Estimates, from a fitted model

# ML-estimated coefficient of linear thermal expansion [×10⁻⁶ K⁻¹]; ML-estimated bulk modulus [GPa]; ML-estimated Debye temperature [kelvins]; ML-estimated formation enthalpy [eV per atom]; ML-estimated Young's modulus [GPa]
Ti₀.₈₃Al₀.₁₇: 9.6 105 446 -0.17 136
Zr(CrSe₄)₂: 11.8 35.4 218 -0.74 49.4
Sr2MnTi2O7: 9.1 131 471 -3.20 162
RbSi₂Ag₃Te₆: 17.6 25.7 143 -0.31 27.9
Zr₃AlSi₂: 9.2 132 481 -0.91 224
Mn0.89Pb0.11O: 12.3 131 425 -1.87 133
Ni₂AsS₄SH: 14.4 39.5 277 -0.33 56
Cd₃GeTe₄: 13.8 36.0 172 -0.36 43.5
Cr₄Co₂Bi₄B₂O₁₇: 9.0 115 400 -1.90 143
EuSi: 14.4 54 275 -0.72 90
C₁₂In₄N₂₁S₆V₃: 15.5 16.4 222 0.11 23.0
TiOs₀.₂Fe₀.₈H₁.₉₄: 11.8 163 525 -0.35 205
GdSi4Ag: 10.4 92 386 -0.32 131
Cs₃SmW₃O₁₂: 16.0 47.2 233 -2.57 58
Ca₂PdN₂ (I4/mmm): 15.7 86 386 -0.79 117
K₃GaP₂: 27.3 22.6 233 -0.57 27.3